ML estimates for possibly hypothetical materials:

ML-r2SCAN+U run on Li2CoMn3O8 in R-3m finished: effective mass (holes) = 4.1 m₀
ML-r2SCAN+rVV10 run on K2TeS4 in P21/m finished: effective mass (holes) = 1.26 m₀
ML-r2SCAN+U run on MnFeHfO4 in Pnma finished: effective mass (holes) = 13.7 m₀
ML-r2SCAN+rVV10 run on NThCl9 in P4/mmm finished: effective mass (holes) = 3.6 m₀